Surrogate-model predictions for possibly hypothetical materials (not calculations).

Compound, Space group, Theory, Cohesive energy [eV/atom]
La4Ge7, "C2221, No. 20", ML-r²SCAN, 4.71
ScPdAl2, "Cmcm, No. 63", ML-r²SCAN, 4.65
Y5Br4Zr, "P4/mmm, No. 123", ML-r²SCAN, 4.42
GaSnTaO6, "P6322, No. 182", ML-r2SCAN+rVV10, 5.98
Mg4GeSi, Cm, ML-r²SCAN, 2.77
Hf2WO7, "C2, No. 5", ML-r2SCAN+rVV10, 7.37
Hg3CdS4, I-42m, ML-r²SCAN, 2.16
NaLi3Cr12Te20, C2/m, ML-r²SCAN, 3.19